Formula, Method, Rigid work of separation [J/m^2]
IrO2(110)–monolayer WSe2 interface, ML-r²SCAN+rVV10, 0.5
ZrSiS–monolayer WSe2 interface, ML-r²SCAN+rVV10, 0.3
NiSi2(110)–monolayer WSSe (S side down) interface, ML-r²SCAN+rVV10, 0.4
monolayer MoSe2 on Y(0001), ML-r²SCAN+rVV10, 2.0